| crystal | space group | system | functional | result |
|---|---|---|---|---|
| Cs1 Na1 O1 | P4/nmm | temperature: 300 K | ML-r²SCAN | lattice thermal conductivity κ_pure of isotopically pure material 1.64 W m-1 K-1 |
| Ge3 Mn1 Ti2 | Pmma | - | ML-r²SCAN | αV/3 at 300 K 12.5 ×10⁻⁶ K⁻¹ |
| As5 Pt4 Se2 Si1(10-1) | P21 | - | ML-r²SCAN | workfunction 5.13 eV |
| Ce2 Co5 Fe8 Ir4 | R-3m | - | ML-r²SCAN | plasma frequency 2.54 eV |